Estimated by a model fitted to DFT

Formula & Symmetry & Case & Method & Remark & Result \\
\hline
monoclinic hafnia & - & hafnium-site barium complexed with hafnium-site lanthanum & estimated HSE06 & - & binding energy (positive if they attract) (Fermi level at mid-gap) -0.08 eV \\
cubic silicon carbide (SiC) & F4̄3m, cubic & vacancy-mediated iodine diffusion on the silicon sublattice, 3C, singly negative & ML-predicted HSE06 & - & migration barrier 4.98 eV \\
monoclinic ZrO2 & P21/c & Se on O's site next to interstitial O & ML-predicted HSE06 & shallow levels aren't counted & transition level above valence band (+2/0) 1.98 eV \\
wurtzite gallium nitride & P6₃mc, hexagonal & gallium-site manganese complexed with nitrogen-site phosphorus & ML-predicted HSE06 & shallow levels aren't counted & transition level below conduction band (+2/+1) 2.73 eV \\
cubic carbon (C) & Fd3̄m, cubic & migration of the chromium interstitial, diamond-cubic, net charge 0 & surrogate r²SCAN & - & migration barrier 2.79 eV \\
diamond cubic silicon & Fd3̄m, cubic & manganese at an interstitial site complexed with manganese at an interstitial site & estimated HSE06 & shallow levels aren't counted & transition level above valence band (+1/0) 0.87 eV \\
wurtzite AlN & P63mc & Sc on Al's site next to Sn on Al's site & estimated HSE06 & - & binding energy (positive if they attract) (Fermi level at the conduction band's bottom) 0.31 eV \\